Estimates, from a fitted model

For each compound: ML-estimated static dielectric constant; ML-estimated thermal conductivity [W/(m K)]; ML-estimated ion-clamped dielectric constant; ML-estimated modulus of elasticity [GPa]; ML-estimated band gap [eV]
NbVO4 | 37.0 3.4 5.9 217 1.46
Sb1.28As1.72S2 | 84 1.2 14 45.1 1.25
BaTa2O6 (barium metatantalate) | 51 2.5 4.5 190 3.65
Pd3Ni3Bi4K6O18 | 12.6 1.7 4.7 72 1.47
GdCa4B3Se10 | 11.8 1.0 5.7 45.6 2.38
BeCoGeO5H | 7.7 4.4 3.5 185 3.19
InRbTe2 | 9.8 0.9 6.2 27.3 1.88
Ba6Te5V4S11 | 14.5 0.64 6.8 36.8 1.15
W2Pr2O7 | 21.8 3.2 5.7 191 0.42
KTa0.34Nb0.66O3 | 430 5.4 4.8 217 3.18
Ti0.25Zr0.25Hf0.25Si0.015Sn0.235O2 | 26.4 2.7 4.7 197 3.66
Ti2Ge3P6O25 | 8.5 3.7 3.0 101 3.79
Mn4Te6Cl6O13 | 10.9 1.2 4.0 44.1 3.37
SrFe0.62Nb0.38O3 | 41.1 3.5 5.2 189 2.06
Ce6Cr3Cl7O13 | 14.3 2.5 4.5 90 2.24
InGdSrO4 | 17.9 2.5 4.1 155 4.53
Mg6Rh4WO15 | 12.6 4.5 5.1 197 2.05
Ni2CoTiB2S8 | 16.2 2.1 11 99 0.69
VEuS4 | 13.0 2.0 8 49.1 1.13
Ga0.06Ge0.94O2 | 9.0 14 3.2 122 4.72
WSr2O4 [Fd-3m] | 19.0 6.2 4.8 172 0.63
BiLiP6S17 | 11.7 1.2 5.7 27.0 2.26
cubic antiperovskite lithium oxide chloride | 10.4 4.4 2.9 100 6.84
Ta4SrSe11 | 26.9 1.1 12 49.3 0.53
PbTe0.18Ti0.82S3 | 87 0.63 11 48.8 1.00
Pt3VCaS8 | 11.8 2.3 9 53 1.05
CuIn2S4 [P4/ncc] | 13.6 1.8 7.7 61 1.07
PWO4 | 8.4 8 3.7 125 2.12
Rb0.1Cs0.9Br | 6.5 0.68 2.7 20.5 6.91
Nd2O2(CO3) (neodymium dioxymonocarbonate) | 14.9 2.1 3.7 124 5.21
NaSi2BO6 | 5.9 3.3 2.4 133 7.57
Ba5Pr8Mg4O21 | 23.3 1.8 4.1 162 4.68